amorphous (Al$_{0.64}$Ga$_{0.36}$)$_2$O$_3$ was studied in ML-r2SCAN with HSE06's shift (remark: a learned potential made the glass; this method failed a lab check), where its predicted E$_{Tauc}$ equals 4.33 eV.
amorphous Al77Sc23 oxide was studied in ML-r2SCAN with HSE06's shift (remark: a learned potential made the glass; this method failed a lab check), where its predicted E$_{Tauc}$ equals 5.92 eV.
Within ML-r2SCAN with HSE06's shift, amorphous Nb/La-doped HfO$_2$ (15 cation % Nb and 6 cation % La) (remark: a learned potential made the glass; this method failed a lab check) is found to have a predicted E$_{Tauc}$ of 4.48 eV.
Within ML-r2SCAN with HSE06's shift, amorphous barium-germanium-selenium (33 at.% Ba, 24 at.% Ge and 43 at.% Se) (remark: a learned potential made the glass; this method failed a lab check) is found to have a predicted E$_{Tauc}$ of 1.98 eV.
amorphous Si-Sr-Al-O (cation ratio Si:Sr:Al = 45:45:10) was studied in ML-r2SCAN with HSE06's shift (remark: a learned potential made the glass; this method failed a lab check), where its predicted E$_{Tauc}$ equals 5.91 eV.
amorphous Zr-Si-Hf-K-O (cation ratio Zr:Si:Hf:K = 53:20:15:12) was studied in ML-r2SCAN with HSE06's shift (remark: a learned potential made the glass; this method failed a lab check), where its predicted E$_{Tauc}$ equals 5.36 eV.
amorphous La-Si-Hf-O (cation ratio La:Si:Hf = 66:18:16) was studied in ML-r2SCAN with HSE06's shift (remark: a learned potential made the glass; this method failed a lab check), where its predicted E$_{Tauc}$ equals 5.47 eV.
amorphous W-Pb-O (cation ratio W:Pb = 71:29) was studied in ML-r2SCAN with HSE06's shift (remark: a learned potential made the glass; this method failed a lab check), where its predicted E$_{Tauc}$ equals 4.01 eV.